Output of a DFT surrogate.

Calculations on tetragonal CaCdO8W2 (I-4, #82) with ML-r2SCAN yield an electron effective mass m* of 1.88 m_0.
With ML-r2SCAN, we obtain for cubic Br2Cl6K6Mg (Fm-3m, #225) a G-modulus of 9.2 GPa.
Calculations on amorphous YHfNbOx (Y:Hf:Nb = 49:26:25) with ML-r²SCAN with HSE06's shift (remark: a learned potential made the glass; this method failed a lab check) yield an estimated optical band gap E_g from the Tauc plot of 4.54 eV.
Calculations on the AlGaAs (18.75% Al)/In0.125Al0.8125Ga0.0625As0.8125P0.1875 heterojunction on InP(001) with ML-HSE06 + spin-orbit coupling (remark: this method failed a lab check) yield a valence band lineup (Al0.1875Ga0.8125As measured from In0.125Al0.8125Ga0.0625As0.8125P0.1875) of 0.43 eV.
With ML-r²SCAN with HSE06's shift, we obtain for amorphous Nb34S62Se4 (remark: a learned potential made the glass; this method failed a lab check) an estimated optical band gap E_g from the Tauc plot of 2.07 eV.
With ML-r2SCAN, we obtain for triclinic Ba7O16Sn2Sr5 (P-1, #2) (remark: without LO-TO splitting) a maximum zone-center phonon frequency (no LO-TO splitting) of 579 cm^-1.
Calculations on amorphous S41La33Al14Y12 oxide with an ML model of a learned potential yield a density (d) of 4.34 g/cc.
Calculations on PtTe2 monolayer supported on Cd(0001) with ML-r²SCAN+rVV10 yield a work per unit area to rigidly separate the interface of 0.57 J/m².